crystal  space group  theory  result
Ag3Ge4Al  C2/m, no. 12  ML-r2SCAN  interband ε2 (1 eV) 32
Zn5AgSc6  Cmmm, no. 65  ML-r2SCAN  elastic constant (C13) 67 GPa
Ga2NiAc3O9  P-3m1, no. 164  ML-r²SCAN+U  spin polarisation at Fermi level 100 %
Y4CNSi2  P-3m1  ML-r2SCAN  colour CIELAB (L*) 73